Surrogate-model predictions

When BaNbO3(110)/tetragonal YSi2(001) is calculated with surrogate r2SCAN+rVV10, the work per unit area to separate the interface into two free surfaces is 1.14 J m⁻². When Ni3Si(111)/Sr3V2O8(0001) is calculated with surrogate r2SCAN+rVV10 (remark: this method failed a lab check: work of separation), the work per unit area to separate the interface into two free surfaces is 0.61 J m⁻². We ran surrogate r2SCAN+rVV10 on NiSi2(111)/SrCN2(11-20) (remark: this method failed a lab check: work of separation) and found that its work per unit area to separate the interface into two free surfaces is 1.05 J m⁻². When Cu(001) on Sr2TiO4(001) (K2NiF4 structure) is calculated with surrogate r2SCAN+rVV10 (remark: this method failed a lab check: a work of adhesion's change between two substrates), the reversible work per unit area to separate the interface into two free surfaces is 1.07 J m⁻².